ML-r²SCAN predicts that the crystalline Ta3HfC4/amorphous Al2O3 interface (remark: a learned potential made the glass; this method failed a lab check) has an effective work function of 3.79 eV.